Machine-learning estimates for real and hypothetical materials (not calculations):

Compound & Space group & Theory & Bulk resistivity × electron mean free path [×10⁻¹⁶ Ω m²] \\
\hline
AuMnRhSe4 & Imma & ML-r²SCAN & 54.9 \\
Mg2TaRu5B2 & P4/mbm, #127 & ML-r²SCAN & 12.1 \\
Mn8Ga3SbPdRh3 & Pmm2, #25 & ML-r²SCAN & 24.5 \\
HfTa2Mn9 & Cm & ML-r²SCAN & 36.8 \\
Pd4Cu4Au3 & Immm, #71 & ML-r²SCAN & 12.0 \\
Sc2GaGe2 & Immm, #71 & ML-r²SCAN & 14.6 \\
Ta3Ga16Ru & P4/mmm & ML-r²SCAN & 24.6 \\
GeTe5AsSe5 & P-62c, #190 & ML-r²SCAN & 55.3 \\
TeIrSb3 & I4mm & ML-r²SCAN & 170 \\
YSrCuAl & R3m, #160 & ML-r2SCAN+rVV10 & 21.0 \\
CaPd2Bi2 & Cmmm, #65 & ML-r²SCAN & 19.1 \\
ScZrAlIn2 & C2/m, #12 & ML-r²SCAN & 22.8 \\
Ti3Mg2In & P4/mmm, #123 & ML-r²SCAN & 26.0 \\
WNiRhIr & I-4m2, #119 & ML-r²SCAN & 8.4 \\
Fe2IrB & I-4, #82 & ML-r²SCAN & 16.9 \\
Ta2Zn2GaCo6Ir2Pt7 & I4mm, #107 & ML-r²SCAN & 20.3 \\
RuRh2Ga3 & P-42m, #111 & ML-r²SCAN & 14.6 \\
NpNbAg6F16 & C2/m & ML-r2SCAN+U & 224 \\
CaIrGa & I212121, #24 & ML-r²SCAN & 20.4 \\
Zr6Re6Os8RuC16 & Fm-3m, #225 & ML-r²SCAN & 21.7 \\
NdPd2As2 & I4/mmm & ML-r²SCAN & 18.1 \\
LaIr6GeAs3 & P-6m2, #187 & ML-r²SCAN & 22.0 \\
Be4Al4Zn4Te5O5 & P2/m, #10 & ML-r2SCAN+rVV10 & 90 \\
Hf2Te & I4/mmm & ML-r²SCAN & 19.0 \\